trigonal Y2H (space group P-3m1); ML-r2SCAN+rVV10; interband contribution to ε_2 at 2 eV: 11.8
orthorhombic Y3Pd5 (space group Cmcm); ML-r2SCAN meta-GGA; interband contribution to ε_2 at 2 eV: 15.9